Estimated by a model fitted to DFT

Q: What does ML-r2SCAN+rVV10 give for ErNiSb(110)/MgH₂(110)?
A: The interface separation energy is 1.24 J m-2.

Q: What does ML-r2SCAN+rVV10 give for TbAs(100)/NbSi₂(0001)?
A: The interface separation energy is 1.71 J m-2.

Task: estimate the ML-r2SCAN+rVV10 result for NiB(010)/MoN(101̄0).
Answer: interface separation energy 3.02 J m-2

Q: What does ML-r2SCAN+rVV10 give for Fm-3m TmN(100) on P-3m1 CaMg2Bi2(0001)?
A: The interface separation energy is 0.97 J m-2.

Task: estimate the ML-r2SCAN+rVV10 result for SrRuO₃(100)/Co₂FeAl(110).
Answer: interface separation energy 2.52 J m-2

Task: estimate the ML-r2SCAN+rVV10 result for Pm-3m TbZn(100) on Pm-3m FeRh(111).
Answer: interface separation energy 3.89 J m-2

Q: What does ML-r2SCAN+rVV10 give for Sr(0001)/monoclinic MoO₂(010)?
A: The interface separation energy is 2.38 J m-2.

Task: estimate the ML-r2SCAN+rVV10 result for Ag₃Sn(001)/Ba₃MgNb₂O₉(0001) (remark: this method failed a lab check: work of separation).
Answer: interface separation energy 1.01 J m-2

Task: estimate the ML-r2SCAN+rVV10 result for Pnma SrCaSn(100) on R-3m CaCN2(01-12).
Answer: interface separation energy 0.7 J m-2

Q: What does ML-r2SCAN+rVV10 give for Pm-3m PdCu3(110) on Fm-3m CaF2(111) (remark: this method failed a lab check: work of separation)?
A: The interface separation energy is 0.51 J m-2.

Q: What does ML-r2SCAN+rVV10 give for Mo₂B(211)/BaSnO₃(100) (remark: this method failed a lab check: work of separation)?
A: The interface separation energy is 2.54 J m-2.

Task: estimate the ML-r2SCAN+rVV10 result for Cu₆Sn₅(110)/NbB(001).
Answer: interface separation energy 3.09 J m-2

Task: estimate the ML-r2SCAN+rVV10 result for Sr₃Ti₂O₇(001)/ThCl₄(001).
Answer: interface separation energy 0.87 J m-2

Q: What does ML-r2SCAN+rVV10 give for In₄Se₃(010)/ZnTe(110)?
A: The interface separation energy is 0.2 J m-2.

Task: estimate the ML-r2SCAN+rVV10 result for F-43m NiMnSb(110) on I-42d CdGeAs2(101) (remark: this method failed a lab check: work of separation).
Answer: interface separation energy 1.33 J m-2

Q: What does ML-r2SCAN+rVV10 give for Fe(110)/BaS₃(100) (remark: this method failed a lab check: work of separation)?
A: The interface separation energy is 2.52 J m-2.